Estimated by a model fitted to DFT

- BaF2(110) [Fm-3m] deposited on SrBi2O4(100) [C2/m]: estimated r²SCAN+rVV10 work of separation 0.39 J/m²
- YMg(100) [Pm-3m] deposited on RbI(110) [Fm-3m]: estimated r²SCAN+rVV10 (remark: this method failed a lab check: work of separation) work of separation 0.42 J/m²
- CrB4(100) [Pnnm] deposited on Zr3Si(110) [P42/n]: estimated r²SCAN+rVV10 work of separation 5.61 J/m²
- KCl(110)–Al(001) interface: estimated r²SCAN+rVV10 (remark: this method failed a lab check: a work of adhesion's change between two substrates) work of separation 0.33 J/m²
- Cmcm CrB(021) on R-3m KLaO2(0001): estimated r²SCAN+rVV10 (remark: this method failed a lab check: work of separation) work of separation 0.68 J/m²
- F-43m GaSb(110) on Ima2 Sr2In2O5(100): estimated r²SCAN+rVV10 work of separation 1.81 J/m²
- Ta2GaC(0001) [P63/mmc] deposited on TiB2(0001) [P6/mmm]: estimated r²SCAN+rVV10 work of separation 7.76 J/m²
- Fm-3m Pb(100) on Fm-3m Co2MnSi(111): estimated r²SCAN+rVV10 work of separation 2.46 J/m²
- B2O3(01−11)–Ce(111) interface: estimated r²SCAN+rVV10 (remark: this method failed a lab check: a work of adhesion's change between two substrates) work of separation 0.97 J/m²
- Y2C3(100) [I-43d] deposited on Ge(100) [Fd-3m]: estimated r²SCAN+rVV10 (remark: this method failed a lab check: work of separation) work of separation 2.11 J/m²
- ScGe2(021) [Cmcm] deposited on Au(111) [Fm-3m]: estimated r²SCAN+rVV10 work of separation 2.14 J/m²
- ThGe(100) [Fm-3m] deposited on AuSn(0001) [P63/mmc]: estimated r²SCAN+rVV10 work of separation 2.17 J/m²